These calculated values have been blurred a little, so none is exact

| formula | space group | case | theory | binding energy E_b for Fermi energy at mid-gap (> 0 is attractive) [eV] |
|---|---|---|---|---|
| α-quartz SiO2 | P3221 | Ge on Si's site next to Ge on Si's site | approximate HSE06 | -0.06 |